Machine-learning estimates, not calculations

Calculations on a defect pair of a Si-on-Ge substitution and a Ba-on-Ge substitution (Si<sub>Ge</sub>–Ba<sub>Ge</sub>) in tetragonal GeO<sub>2</sub> with ML-estimated hybrid DFT (HSE06) yield an E<sub>b</sub> (Ba<sub>Ge</sub><sup>•</sup> + Si<sub>Ge</sub><sup>×</sup> -> (Ba<sub>Ge</sub>-Si<sub>Ge</sub>)<sup>•</sup>, positive means attraction) of 0.67 eV. With ML-hybrid DFT (HSE06), we obtain for a defect pair of a Si-on-Sb substitution and a Na-on-Ga substitution (Si<sub>Sb</sub>–Na<sub>Ga</sub>) in zinc-blende GaSb in F-43m an E<sub>b</sub> (Na<sub>Ga</sub><sup>×</sup> + Si<sub>Sb</sub>′ + h⁺ -> (Na<sub>Ga</sub>-Si<sub>Sb</sub>)<sup>×</sup>, positive means attraction) of 0.4 eV. With ML-predicted hybrid DFT (HSE06), we obtain for Cd on Al's site next to a vacancy of O in α-Al2O3 in R-3c an E<sub>b</sub> (Cd<sub>Al</sub><sup>×</sup> + V<sub>O</sub><sup>••</sup> -> (Cd<sub>Al</sub>-V<sub>O</sub>)<sup>••</sup>, positive means attraction) of 0.93 eV. Calculations on a defect pair of a Ga-on-P substitution and a C-on-P substitution (Ga<sub>P</sub>–C<sub>P</sub>) in zinc-blende InP with ML-predicted hybrid DFT (HSE06) yield an E<sub>b</sub> (Fermi level in the middle of the gap, positive means attraction) of 0.51 eV.